Surrogate-model predictions

Within ML-estimated r²SCAN+rVV10, P-3m1 TiS2(0001) on Pm-3m Mg3NF3(100) is found to have a work of separation of 0.58 J/m². Within ML-estimated r²SCAN+rVV10, a Mo<sub>3</sub>Ga (110) [Pm-3n]/CsPbBr<sub>3</sub> (110) [Pm-3m] junction (remark: this method failed a lab check: work of separation) is found to have a work of separation of 1.43 J/m².